Estimated by a model fitted to DFT

formula	method	remark	work of separation W_sep [J/m^2]
P63/mcm Hf5Si3(10-10) on Pbam Bi2Al4O9(100)	ML-estimated r2SCAN+rVV10	this method failed a lab check: work of separation	2.23
K (100)/MgIn₂S₄ (100) interface	ML-estimated r2SCAN+rVV10	this method failed a lab check: work of separation	1.7
film of TiAl (101) on TeO₂ (101) (paratellurite structure)	ML-estimated r2SCAN+rVV10	this method failed a lab check: a work of adhesion's change between two substrates	3.26
NaH (100)/MgSe₂ (100) interface	ML-estimated r2SCAN+rVV10	-	0.36
Be(0001) on VSi-ended V3Si(001) (A15 structure)	ML-estimated r2SCAN+rVV10	this method has passed no lab check, and failed one on pairs that react	3.46
CuAl₂ (110)/NbIr (101) interface	ML-estimated r2SCAN+rVV10	-	3.97
P4/mmm TaRu(101) on Fm-3m Ni(111)	ML-estimated r2SCAN+rVV10	-	4.91
Cu (100)/CoSn (202̄1) interface	ML-estimated r2SCAN+rVV10	-	2.77
Ag (111)/Pt₃Si (101̄) interface	ML-estimated r2SCAN+rVV10	-	2.38
ThCl₄ (101)/AgInSe₂ (110) interface	ML-estimated r2SCAN+rVV10	-	0.34
Ir (100)/CuAl₂ (101) interface	ML-estimated r2SCAN+rVV10	-	5.31
V₆Si₅ (010)/Ti₃Al (101̄0) interface	ML-estimated r2SCAN+rVV10	-	4.47
Pb₂O₃ (100)/HfSe₃ (001) interface	ML-estimated r2SCAN+rVV10	-	0.36
NdMg₂ (111)/LaH₂ (111) interface	ML-estimated r2SCAN+rVV10	-	1.29
NdPdBi (100)/cubic GeTe (100) interface	ML-estimated r2SCAN+rVV10	-	1.09
SnSb₂Te₄ (0001)/CdCl₂ (0001) interface	ML-estimated r2SCAN+rVV10	-	0.16